Estimated by a model fitted to DFT

film of rhombohedral SrSn2As2 (0001) on cubic Nb3Sn (111) by estimated r²SCAN+rVV10 → work of separation W_sep 2.15 J/m²